Estimated by a model fitted to DFT

## 4H-SiC in P63mc, Cl on C's site next to Cl on Si's site
ML-HSE results
remark: shallow levels aren't counted
charge-state transition level (+1/0) referenced to the VBM: 2.24 eV

## cubic cadmium(II) telluride, copper-silicon pair (Cuᵢ–Si_{Te})
ML-HSE results
association energy ((Si_{Te}-Cuᵢ)⁺¹ formed from Si_{Te}⁰ + Cuᵢ⁺¹, isolated defects minus complex): 0.45 eV

## zinc-blende aluminium arsenide in F-43m, #216, V_{Al}-mediated Ca_{Al} diffusion, 4- charge state
ML-predicted HSE results
migration barrier: 2.15 eV

## wurtzite GaN in P63mc, Ge on Ga's site next to interstitial Mn
surrogate HSE results
association energy (neutral defects, isolated defects minus complex): 0.14 eV

## diamond cubic elemental silicon, copper-chlorine pair (Cuᵢ–Clᵢ)
estimated HSE results
remark: shallow levels aren't counted
charge-state transition level (+1/0) referenced to the VBM: 0.7 eV

## c-diindium trioxide, potassium-tungsten pair (Kᵢ–W_{In})
ML-HSE results
association energy (neutral defects, isolated defects minus complex): -0.58 eV

## wurtzite beryllium monoxide in P6₃mc, #186, Gaᵢ diffusion, 1+ charge state
surrogate r²SCAN results
migration barrier: 0.87 eV

## ordered zinc-blende Si₀.₅Ge₀.₅ in F-43m, #216, Cᵢ diffusion, 1- charge state
surrogate r²SCAN results
migration barrier: 0.72 eV